Surrogate-model predictions

Calculations on the (Ta_Cd–Mg_Cd) defect complex in zinc-blende CdTe with surrogate DFT-HSE06 yield a binding energy (positive if they attract) (Mg_Cd(0) + Ta_Cd(+1) → Mg_Cd–Ta_Cd(+1)) of 0.05 eV.

Calculations on the (N_i–Sc_Si) defect complex in zinc-blende SiGe (ordered alloy) with ML-DFT-HSE06 yield a binding energy (positive if they attract) (Sc_Si(-1) + N_i(0) → Sc_Si–N_i(-1)) of 0.39 eV.

With estimated DFT-HSE06, we obtain for the (Fe_Al–C_Al) defect complex in corundum (Al2O3) a binding energy (positive if they attract) (between neutral defects) of 1.79 eV.

With ML-estimated DFT-HSE06, we obtain for Ba on Ge's site next to Mg on Ge's site in rutile GeO2 [P42/mnm] (remark: shallow levels aren't counted) a transition level above valence band (0/-1) of 1.59 eV.

Calculations on the (Ga_Si–B_Si) defect complex in diamond cubic Si [Fd-3m] with estimated DFT-HSE06 (remark: shallow levels aren't counted) yield a transition level above valence band (0/-1) of 0.21 eV.

Calculations on the (O_i–La_O) defect complex in hexagonal La2O3 with ML-estimated DFT-HSE06 yield a binding energy (positive if they attract) (between neutral defects) of 4.01 eV.

With estimated DFT-HSE06, we obtain for the (Zn_i–Fe_i) defect complex in cubic ZnSe a binding energy (positive if they attract) (between neutral defects) of 0.5 eV.

Calculations on Ga on Sn's site next to Si on Sn's site in α-SnO [P4/nmm] with estimated DFT-HSE06 (remark: shallow levels aren't counted) yield a transition level above valence band (+1/0) of 0.2 eV.

Calculations on interstitial Co next to interstitial F in monoclinic ZrO2 [P21/c] with surrogate DFT-HSE06 yield a binding energy (positive if they attract) (Co_i(+1) + F_i(-1) → Co_i–F_i(0)) of 0.5 eV.

With surrogate DFT-HSE06, we obtain for the (Be_i–S_N) defect complex in α-GaN a binding energy (positive if they attract) (S_N(+1) + Be_i(+2) → S_N–Be_i(+3)) of -1.13 eV.

Calculations on Cd on Al's site next to Hf on Al's site in wurtzite AlN [P63mc] with estimated DFT-HSE06 yield a binding energy (positive if they attract) (Fermi level at mid-gap) of 0.63 eV.

Calculations on the nickel–vacancy pair moving on the tantalum sublattice in rock-salt TaC [Fm-3m] with ML-DFT-r2SCAN yield a migration barrier of 4.15 eV.